Neural-network predictions for materials that may not exist (not simulated directly)

We ran ML-r2SCAN meta-GGA on non-crystalline silicon phosphorus oxide (Si0.74P0.26O2.13) (remark: a learned potential made the glass) and found that its static relative permittivity is 4.08.
When TiZrCP [P-3m1] is calculated with ML-r2SCAN meta-GGA, the shear modulus G is 120 GPa.